Estimates for ideal, clean interfaces

| crystal | functional | work of separation [J m-2] |
|---|---|---|
| Pm-3m NdCd(111) on Pm-3m HfRu(100) | ML-r2SCAN+rVV10 | 3.51 |